# Approximate values from a learned model for real and hypothetical materials

ML-r²SCAN run on La₂Ta₄ZnRhAu (P2/m, #10) finished: plasma frequency = 3.19 eV
ML-r²SCAN run on Mn₉FeNiPd₁₆Rh (F-43m, #216) finished: plasma frequency = 3.68 eV
ML-r²SCAN run on Zr₄Fe₃B₄Mo₁₅W₂₀ (P-1, #2) finished: plasma frequency = 2.59 eV
ML-r²SCAN run on MnN₄ (C2/m, #12) finished: plasma frequency = 1.81 eV
ML-r²SCAN run on Mn₄FeRh₅ (P4/mmm, #123) finished: plasma frequency = 4.28 eV
ML-r²SCAN run on Nb₂Co₃Sn (P-3m1, #164) finished: plasma frequency = 2.05 eV
ML-r²SCAN run on ordered Ba₀.₅Ca₀.₅PtAu₂ (P6/mmm, #191) finished: plasma energy in r2SCAN = 4.14 eV
ML-r²SCAN run on CrCuNi₂ (I-4m2, #119) finished: plasma frequency = 3.30 eV
ML-r²SCAN run on Fe₁₁Ge₅ (Pm-3m, #221) finished: plasma energy in r2SCAN = 4.31 eV
ML-r²SCAN run on Mg2Zn3Ga (P63/mmc) finished: plasma frequency = 6.19 eV
ML-r²SCAN run on OsRh₆Pt₅ (Immm, #71) finished: plasma frequency = 5.64 eV
ML-r²SCAN run on PdPt₇Bi₂As₂ (I4/mmm, #139) finished: plasma energy in r2SCAN = 4.38 eV
ML-r²SCAN run on Ca₂NiAg (Imma, #74) finished: plasma frequency = 4.03 eV
ML-r²SCAN run on Pd₉GaSn₂ (P4/mmm, #123) finished: plasma frequency = 3.33 eV
ML-r²SCAN run on Hf₆VTe₂ (Cm, #8) finished: plasma frequency = 1.86 eV
ML-r²SCAN run on ScCu4Sn2 (R-3m) finished: plasma frequency = 4.60 eV
ML-r²SCAN run on Ta₃AlC (Cmcm, #63) finished: plasma frequency = 3.42 eV
ML-r²SCAN run on Pd₅ZrZn₆ (Cmmm, #65) finished: plasma frequency = 4.30 eV
ML-r²SCAN run on ZnInP (I4₁md, #109) finished: plasma frequency = 1.00 eV
ML-r²SCAN run on MgNiCr₂ (P4/mmm, #123) finished: plasma frequency = 3.41 eV
ML-r²SCAN run on Ga₂Ag₃Pd₉Au₁₀ (P6₃mc, #186) finished: plasma frequency = 4.70 eV
ML-r²SCAN run on Ti₅Ta₂Mg₂ (C2/m, #12) finished: plasma frequency = 2.12 eV
ML-r²SCAN run on CaCu₂Al₂ (I4/mmm, #139) finished: plasma frequency = 6.57 eV
ML-r²SCAN run on Ti₅RuRh₄ (P4/mmm, #123) finished: plasma frequency = 4.57 eV
ML-r²SCAN run on Li₈Ti₁₂B₃₂I (R-3m, #166) finished: plasma frequency = 2.68 eV
ML-r²SCAN run on Zr₃Si₂P (P4/mmm, #123) finished: plasma frequency = 4.37 eV
ML-r²SCAN run on Cu2PtTe3 (P213) finished: plasma energy in r2SCAN = 2.61 eV
ML-r²SCAN run on VRh₃Mg₂ (P4/mmm, #123) finished: plasma frequency = 3.35 eV
ML-r²SCAN run on Ca₂Ag₄AuGa₃ (P-4m2, #115) finished: plasma frequency = 5.51 eV
ML-r²SCAN run on Sc₂Ir₂Ag₃Zn (Cm, #8) finished: plasma frequency = 4.08 eV
ML-r²SCAN run on Ti₂ZrBiN (Cmcm, #63) finished: plasma energy in r2SCAN = 2.79 eV
ML-r²SCAN run on ZrTaIr (Fddd, #70) finished: plasma frequency = 2.79 eV